* CdMnGe₂Te₆ (R3): ML-r2SCAN+U predicted fundamental gap including spin–orbit effects 0.48 eV
* ScMgIn₂ (Cmcm): ML-r²SCAN cohesion energy 2.98 eV/atom
* Y₄FeAsRh₄ (C2): ML-r²SCAN reflectivity at 633 nm 52.8 %
* La6Rh2In (C2/m): ML-r²SCAN reflectivity at 550 nm 57.4 %